compound  space group  theory  remark  highest optical phonon frequency at Γ [cm^-1]
Mg5MnSi2Ag2W4  P1  ML-r2SCAN meta-GGA  without LO-TO splitting  386
BaLa7Rh7Se9  P2_13  ML-r2SCAN+rVV10  without LO-TO splitting  227
Zr3Zn3Sb4  I-43d  ML-r2SCAN+rVV10  without LO-TO splitting  228
Sr2CaSb2  Ibam  ML-r2SCAN meta-GGA  without LO-TO splitting  222
cadmium orthosilicate  Pnma  ML-r2SCAN meta-GGA  without LO-TO splitting  962
Na4Li2Ge3O9  Cmc21  ML-r2SCAN meta-GGA  without LO-TO splitting  860
BaZnGeSb2  Cmc21  ML-r2SCAN+rVV10  without LO-TO splitting  206
AcBiO3  R3c  ML-r2SCAN meta-GGA  without LO-TO splitting  566
GaGeNbO6  P4_2nm  ML-r2SCAN+U  without LO-TO splitting  841
Sr4N2HI  R-3m  ML-r2SCAN meta-GGA  without LO-TO splitting  705
Cd2Zn2PSe2I  Pc  ML-r2SCAN+rVV10  without LO-TO splitting  332
Cu3VS4  P-43m  ML-r2SCAN meta-GGA  without LO-TO splitting  446
Er3FeAlS7  P63  ML-r2SCAN meta-GGA  without LO-TO splitting  482
Bi3GaO6  Cmc2_1  ML-HSE06 hybrid DFT  without LO-TO splitting  672
BaFeTeS6  P312  ML-r2SCAN+U  without LO-TO splitting  372
HfB4O8  C2/c  ML-r2SCAN meta-GGA  without LO-TO splitting  1207
Sr2PdS4  I4/mmm  ML-r2SCAN meta-GGA  without LO-TO splitting  354
AlIn2Ga3N6  C2/m  ML-r2SCAN meta-GGA  without LO-TO splitting  695
AgCoF6  P-1  ML-r2SCAN+U+rVV10  without LO-TO splitting  626
KSb3Se5  P21/c  ML-r2SCAN+rVV10  without LO-TO splitting  233
Cu2FeGaO4  P2/m  ML-r2SCAN meta-GGA  without LO-TO splitting  708
SrGa4O7  Ccce  ML-r2SCAN meta-GGA  without LO-TO splitting  850
AlCrSe3  Cmc2_1  ML-r2SCAN+rVV10  without LO-TO splitting  420
PrYGe  I4/mmm  ML-r2SCAN meta-GGA  without LO-TO splitting  176